Learned estimates of DFT results for possibly hypothetical materials (not first-principles results).

ML-r2SCAN predicts that an Al3Mo gate electrode on a-ZrO2 (remark: a learned potential made the glass) has a work per unit area to separate the interface without relaxation of 1.90 J/m^2.
ML-r²SCAN+rVV10 predicts that a-Hf0.34Sn0.32B0.3In0.04Ox (remark: a learned potential made the glass) has a mass density ρ_m of 6.56 g/cm^3.
ML-r²SCAN+U+rVV10 and HSE06 gives MoO4S2 (P4/nmm) an ε(0) of 8.2.
ML-r2SCAN predicts that a Zn3Ba gate electrode on a-HfO2 (remark: a learned potential made the glass) has a work per unit area to separate the interface without relaxation of 1.82 J/m^2.